Output of a DFT surrogate for materials that may not exist

We ran ML-r2SCAN with HSE06's shift on amorphous Ta47Si39Sr14 oxide (remark: a learned potential made the glass; this method failed a lab check) and found that its estimated Tauc gap is 5.03 eV.

When amorphous Hf78Ir14P8 oxide is calculated with ML-r2SCAN with HSE06's shift (remark: a learned potential made the glass; this method failed a lab check), the estimated Tauc gap is 4.38 eV.

When amorphous 78.8BaO·21.2Bi₂O₃ is calculated with ML-r2SCAN with HSE06's shift (remark: a learned potential made the glass; this method failed a lab check), the estimated Tauc gap is 3.17 eV.

We ran ML-r2SCAN with HSE06's shift on amorphous Sb41Ge4Se55 (remark: a learned potential made the glass; this method failed a lab check) and found that its estimated Tauc gap is 1.15 eV.

When amorphous 71.7TiO₂·21.4SiO₂·7Ta₂O₅ is calculated with ML-r2SCAN with HSE06's shift (remark: a learned potential made the glass; this method failed a lab check), the estimated Tauc gap is 4.21 eV.

We ran ML-r2SCAN with HSE06's shift on amorphous Te76Mg24 oxide (remark: a learned potential made the glass; this method failed a lab check) and found that its estimated Tauc gap is 3.71 eV.

When amorphous Si₇₁Te₁₅S₁₄ is calculated with ML-r2SCAN with HSE06's shift (remark: a learned potential made the glass; this method failed a lab check), the estimated Tauc gap is 1.19 eV.

We ran ML-r2SCAN with HSE06's shift on amorphous Si87Ti13 oxynitride with 21% N (remark: a learned potential made the glass; this method failed a lab check) and found that its estimated Tauc gap is 3.95 eV.

When amorphous Al₃₅W₂₄Se₄₁ is calculated with ML-r2SCAN with HSE06's shift (remark: a learned potential made the glass; this method failed a lab check), the estimated Tauc gap is 2.16 eV.

We ran ML-r2SCAN with HSE06's shift on amorphous 86.4HfO₂·13.6Y₂O₃ (remark: a learned potential made the glass; this method failed a lab check) and found that its estimated Tauc gap is 5.49 eV.

When amorphous Ge₂₁Sb₁₁Te₂₂S₄₆ is calculated with ML-r2SCAN with HSE06's shift (remark: a learned potential made the glass; this method failed a lab check), the estimated Tauc gap is 1.30 eV.

When amorphous 86.6HfO₂·10.3TeO₂·3.1Bi₂O₃ is calculated with ML-r2SCAN with HSE06's shift (remark: a learned potential made the glass; this method failed a lab check), the estimated Tauc gap is 4.39 eV.

We ran ML-r2SCAN with HSE06's shift on amorphous 69.5Y₂O₃·30.5TeO₂ (remark: a learned potential made the glass; this method failed a lab check) and found that its estimated Tauc gap is 4.08 eV.

When amorphous Si59B30Zr11 oxynitride with 17% N is calculated with ML-r2SCAN with HSE06's shift (remark: a learned potential made the glass; this method failed a lab check), the estimated Tauc gap is 4.89 eV.

We ran ML-r2SCAN with HSE06's shift on amorphous Ti55Y45 oxide (remark: a learned potential made the glass; this method failed a lab check) and found that its estimated Tauc gap is 4.34 eV.

We ran ML-r2SCAN with HSE06's shift on amorphous 79SnO₂·21BaO (remark: a learned potential made the glass; this method failed a lab check) and found that its estimated Tauc gap is 2.64 eV.

We ran ML-r2SCAN with HSE06's shift on amorphous 74SiO₂·18TiO₂·8MgO (remark: a learned potential made the glass; this method failed a lab check) and found that its estimated Tauc gap is 4.71 eV.

We ran ML-r2SCAN with HSE06's shift on amorphous Ge21Sb73S6 (remark: a learned potential made the glass; this method failed a lab check) and found that its estimated Tauc gap is 0.27 eV.

We ran ML-r2SCAN with HSE06's shift on amorphous Co66B34 oxide (remark: a learned potential made the glass; this method failed a lab check) and found that its estimated Tauc gap is 3.91 eV.

When amorphous Sn₂₁Ge₁₀Se₆₉ is calculated with ML-r2SCAN with HSE06's shift (remark: a learned potential made the glass; this method failed a lab check), the estimated Tauc gap is 1.20 eV.

When amorphous Ta68Li24Zn8 oxide is calculated with ML-r2SCAN with HSE06's shift (remark: a learned potential made the glass; this method failed a lab check), the estimated Tauc gap is 4.72 eV.

We ran ML-r2SCAN with HSE06's shift on amorphous 44Ta₂O₅·27.5Sc₂O₃·11.9Y₂O₃·16.5SiO₂ (remark: a learned potential made the glass; this method failed a lab check) and found that its estimated Tauc gap is 4.96 eV.

When amorphous Hf₀.₅₈La₀.₂₃Si₀.₁₄Al₀.₀₅O₁.₀₂₉N₀.₅₅₄ is calculated with ML-r2SCAN with HSE06's shift (remark: a learned potential made the glass; this method failed a lab check), the estimated Tauc gap is 3.74 eV.

We ran ML-r2SCAN with HSE06's shift on amorphous In₂₆Si₁₇Se₃₇S₂₀ (remark: a learned potential made the glass; this method failed a lab check) and found that its estimated Tauc gap is 1.52 eV.